# Estimates from a network trained on simulations for possibly hypothetical materials (not calculations)

Q: What does ML-r2SCAN with HSE06 band edges give for YB12 on Ge(111) (remark: this method failed a lab check)?
A: The electron barrier is 0.55 eV.

Q: What does ML-r2SCAN with HSE06 band edges give for the V/SiGe(001) metal-semiconductor junction (remark: this method failed a lab check)?
A: The electron barrier is 0.65 eV.